P63/mmc SrCuAs(0001) on P4/nmm NaMgAs(001) was studied in ML-r²SCAN+rVV10 (remark: this method failed a lab check), where its work of separation per unit area equals 0.86 J m⁻².
Dy2Pd2Ga [C2/c] was studied in ML-r²SCAN, where its Drude plasma energy ħΩ_p equals 3.00 eV.
Ag (001) in contact with YAlO3 (001) was studied in ML-r²SCAN+rVV10 (remark: this method failed a lab check), where its interface separation energy equals 0.90 J m⁻².
The (110) facet of KNb2O4 [No. 59] was studied in ML-r²SCAN, where its vacuum work function equals 2.71 eV.
Mg2Si2As3P [No. 5] was studied in an ML model of an optimally tuned hybrid with spin-orbit coupling, where its estimated band gap E_g equals 2.04 eV.
Within ML-r²SCAN, the (11-1) facet of CuBSeO [No. 9] is found to have an IP of 5.01 eV.
Within ML-RPBE, the (001) facet of PdMgSb [No. 129] is found to have an adsorption energy of CH3 calculated with the RPBE functional of 0.99 eV.
Within ML-r²SCAN+rVV10, the Cd2Ga2S5 bilayer (remark: this method failed a lab check) is found to have a separation energy per unit area of 0.322 J m⁻².